Output of a DFT surrogate for known or invented materials (not simulated directly):

Calculations on an InP/Al0.75In0.25Sb heterostructure, coherently strained to (001)-oriented InP with ML-HSE06 + SOC (remark: this method failed a lab check) yield a barrier height for electrons going from the first layer to the second layer of 0.54 eV. With ML-r²SCAN+rVV10 with HSE06 band edges, we obtain for Fm-3m Cu(110) on Fd-3m MgAl2O4(100) (remark: this method failed a lab check) a φ_Bn of 3.14 eV. With ML-HSE06, we obtain for orthorhombic ZnErCsS3 (Cmcm) an optical dielectric constant of 4.36. Calculations on bilayer Ta2CS2 with ML-r²SCAN+rVV10 (remark: this method failed a lab check) yield a work of adhesion of 0.385 J m-2. Calculations on amorphous Zr43Nb25Al20Hf12 oxide with ML-r2SCAN (remark: a learned potential made the glass) yield a static k value of 20.0. With ML-r2SCAN, we obtain for La3In15Bi2Pd (Cmmm) (remark: without LO-TO splitting) a highest-frequency Γ mode without LO–TO splitting of 174 cm-1. With ML-r2SCAN, we obtain for C9H13NO10 (P-1) (temperature: 300) a r2SCAN-BTE orientationally averaged lattice thermal conductivity at 300 K in the isotopically pure limit of 1.50 W/m·K. With ML-r²SCAN+rVV10, we obtain for La2I5Cl (Pm) (remark: without LO-TO splitting) a highest-frequency Γ mode without LO–TO splitting of 189 cm-1.